| Compound | Space group | Theory | Resistivity at 300 K [μΩ cm] |
|---|---|---|---|
| Pr10Tm5Ga6P3 | P4/nmm | ML-r2SCAN | 183 |
| Lu₃SnO₂ | C2/c | ML-r2SCAN | 46 |
| HfMg₃Ga₁₀Co₂Au₃ | I4̄2d | ML-r2SCAN | 46 |
| YAuRu₂O₆ | P1̄ | ML-r2SCAN | 73 |
| LaRu₂Al₂W | Cmcm | ML-r2SCAN | 57 |
| Yb₂AlW₂Au₁₀ | P4/nmm | ML-PBEsol + spin-orbit coupling | 33 |
| InSb₃Te₇ | P2₁/m | ML-PBEsol + spin-orbit coupling | 123 |
| ThAu | P1 | ML-PBEsol + spin-orbit coupling | 59 |
| La4Y3Ge2B16Ru3 | P-6m2 | ML-r2SCAN | 58 |
| Ir₃Sn₂Bi | P6̄2m | ML-r2SCAN | 13 |
| DyPdSi | P6̄2m | ML-r2SCAN | 52 |
| Sc₂WFe₃ | P6₃/mmc | ML-r2SCAN | 58 |
| ScN₆ | P6₃/mmc | ML-r2SCAN | 48 |
| Hf₉V₄S | P6₃/mmc | ML-PBEsol + spin-orbit coupling | 264 |
| NbSb | P4/nmm | ML-r2SCAN | 40 |
| La3Th6MgPt16 | R-3 | ML-r2SCAN | 62 |